Throughout this document, values are a machine-learned model's estimates of what the named functional would produce, not calculations or measurements. Some random noise has been added.

This section concerns a single Ru interstitial next to Te at a site normally held by O in anatase TiO2, whose binding energy (drop in energy from two distant neutral defects to one neutral pair) in estimated HSE06 is 0.34 eV.
Density functional theory with estimated HSE06 puts the pairing energy (isolated neutral defects minus neutral pair, positive if bound) for the Ag_i defect paired with Bi occupying one O site at nearest-neighbour distance in ZnO at 1.6 eV.
Within the estimated HSE06 approximation, the pair dissociation energy (energy needed to split the neutral pair into isolated neutral defects) for As substituting for Sn immediately neighbouring the B_i defect in SnO2 takes the value 0.9 eV.
Modelling one Ga atom in place of a host C atom and the Na_C substitutional defect in adjacent positions in the diamond lattice (remark: all defects neutral) with estimated HSE06, one finds that the pair binding energy is 3.0 eV.
Within the estimated HSE06 approximation, the pair binding strength (energy by which the neutral pair lies below its separate neutral constituents) for the Pd_i defect and one Cd atom in place of a host B atom on neighbouring sites in bulk hexagonal BN takes the value about 5.13 eV.
At the estimated HSE06 level, the pair binding strength (energy by which the neutral pair lies below its separate neutral constituents) for one Fe atom in place of a host Sr atom immediately neighbouring the Co interstitial in tetragonal SrTiO3 is 1.95 eV.
For WSe2 (P63/mmc) with the Sc interstitial sitting right next to the W interstitial, the neutral-state binding energy at the estimated HSE06 level of theory is about 0.5 eV.
Using estimated HSE06, we find that the complex binding energy (sum of the two neutral formation energies minus that of the neutral pair) for a single Fe adatom and F at a site normally held by S on neighbouring sites in monolayer WS2 is 2.13 eV.
Note on the 1NN complex of the Se_N substitutional defect with a single Y atom replacing Si in Si3N4: pair binding energy (neutral charge states, negative if unbound) with estimated HSE06 is about 6.05 eV.
Property: defect-pair binding energy; system: a single Ga atom replacing In directly beside one Bi atom in place of a host P atom in InP (F-43m) (remark: all defects neutral); estimated HSE06 value: 0.4 eV.
The estimated HSE06 functional places the binding energy (energy released when two neutral defects form a neutral pair) for the first-neighbour pair formed by the Ta_Zn substitutional defect and a single Sc interstitial in zinc-blende ZnTe at 0.8 eV.
For a system consisting of the nearest-neighbour configuration of Ba on the Be sublattice and a single vanadium atom replacing Be in wurtzite BeO, the estimated HSE06 complex binding energy (sum of the two neutral formation energies minus that of the neutral pair) is 0.9 eV.
For the first-neighbour pair formed by the Hf_i defect and F at a site normally held by O in Ga2O3 (C2/m) (remark: all defects neutral), estimated HSE06 gives the defect-defect binding energy as about -1.2 eV.
Q: What is the estimated HSE06 pair binding energy (energy of the isolated neutral defects minus that of the neutral pair) for one P atom in place of a host N atom directly beside Na at a site normally held by B in cubic BN? A: 0.7 eV.
For the binding energy (cost of moving the two defects far apart, all species neutral) of an added S atom on top of the layer immediately neighbouring an added Li atom on top of the layer in monolayer WSe2, estimated HSE06 yields about 1.6 eV.
System: the 1NN complex of substitutional Al on the Sn site with the Co interstitial in litharge-type SnO; functional: estimated HSE06; binding energy (neutral pair relative to its separate neutral parts, positive if bound): 0.7 eV.
Here the binding energy (separated minus paired, all defects neutral) for one P atom in place of a host Si atom as a nearest neighbour of an empty O lattice site in zircon, ZrSiO4 is given by estimated HSE06 as 1.4 eV.
For the nearest-neighbour pair of Te at a site normally held by F and Cl at an interstitial site in fluorite CaF2 (remark: all defects neutral), estimated HSE06 gives the defect-defect binding energy as 2.3 eV.
